We used a machine-learned model to estimate what the named method would give for every value below; these are not calculations or measurements. Some random noise has been added.

Checked the ML-estimated HSE06 association energy (neutral defects, energy released on pairing) for Mo on Hf's site next to interstitial Mn in HfO2 (Pca21) and got about 5.5 eV.
According to ML-estimated HSE06, the Eb (energy cost of separating the pair) for neutral defects for Co on Zn's site next to P on Se's site in zinc-blende ZnSe (F-43m) equals 2.7 eV.
Here the binding energy of the complex for neutral defects (positive means attraction) for Al in an interstitial position next to N in an interstitial position in orthorhombic HfO2 (Pca21) is given by ML-estimated HSE06 as about 4.4 eV.
Here the pairing energy for neutral pair from neutral constituents (positive means attraction) for the (Sb_Y–H_O) defect complex in C-type yttrium oxide is given by ML-estimated HSE06 as about 4.03 eV.
Modelling the complex formed by an interstitial Cr atom and an interstitial Pt atom in wurtzite AlN with ML-estimated HSE06, one finds that the pair binding energy (neutral pair from neutral constituents, energy cost of separating the pair) is 2.5 eV.
In the ML-estimated HSE06 description of As on Zn's site next to W on Zn's site in zinc-blende ZnS (F-43m), the association energy (positive means attraction) for neutral pair from neutral constituents is about 2.2 eV.
At the ML-estimated HSE06 level, the binding energy (positive if they attract) (between neutral defects) for an interstitial Na atom complexed with a substitutional Zr dopant (Na_{i}–Zr_{C}) in diamond (C) is 2.3 eV.
Based on ML-estimated HSE06, the binding energy (positive if they attract) (between neutral defects) for a vacancy of O next to Fe on Zr's site in HfZrO4 (Pc, an ordered alloy) is estimated at about 4.10 eV.
With ML-estimated HSE06, the pairing energy for neutral pair from neutral constituents (energy released on pairing) for the (Ta(Zr)–Co(Zr)) defect complex in monoclinic ZrO2 (P2_1/c) is 3.78 eV.
